crystal; symmetry; system; functional; remark; result
Al29.6Y13.3O42.9N14.3 glass; -; -; ML-r2SCAN with HSE06's shift; "a learned potential made the glass; this method failed a lab check"; estimated band gap energy by the Tauc method 4.45 eV
rhombohedral ordered ZnSe0.25Te0.75; R3m; -; ML-r²SCAN; -; ion-clamped dielectric constant (r²SCAN) 7.43
Ge11.2Ta10P9O69.8 glass; -; -; ML-r²SCAN; a learned potential made the glass; static relative permittivity 8.9
Ag2In2Te3Se; C2; Bi on Se's site, in the growth that favours it most; ML-r2SCAN+rVV10 with HSE06 band edges; further charges may be stable; formation energy with the Fermi level at midgap 1.36 eV
rhombohedral BaNi2N2O8; R-3; -; ML-HSE; -; estimated band gap 4.63 eV
TaO(CuO3); C2/m; (010) surface; ML-r2SCAN+rVV10; -; VBM depth below vacuum 6.87 eV
MoNi4 in contact with α-Ga2O3(0001); -; -; ML-r2SCAN with HSE06 band edges; this method failed a lab check; Ec − EF at the interface 1.15 eV
DyHfZrBiO7; P63/mmc; -; ML-r²SCAN; -; K0 172 GPa
orthorhombic Cs2Te2; Cmmm; neutral Te vacancy defect (VTe), Te-rich chemical potentials; ML-r2SCAN+rVV10; -; defect formation energy 0.96 eV
SiPoTe; Ima2; -; ML-r2SCAN+rVV10; -; electron band mass 0.34 m₀
rhombohedral ScAgS2; R-3m; (01-12) slab; ML-r²SCAN; -; surface energy σ 0.41 J/m^2
germanium-arsenic-sulfur glass (69 at.% Ge, 24 at.% As and 7 at.% S); -; -; ML-r2SCAN+rVV10; a learned potential made the glass; density ρ 5.00 g/cm³
Ta17.9Al9.1Bi3.6Si1.9O67.5 glass; -; -; ML-r2SCAN with HSE06's shift; "a learned potential made the glass; this method failed a lab check"; estimated band gap energy by the Tauc method 4.64 eV
triclinic C7H8Br6O2S; P-1; -; ML-r2SCAN+rVV10; -; ΔHf -0.18 eV per atom
W2P2SeS; P21/c; -; ML-GW (G0W0 from r2SCAN); -; estimated band gap 1.03 eV
tetragonal AlLi2AsS4; I-4; -; ML-r2SCAN+rVV10; -; hole effective mass mp* 1.42 m₀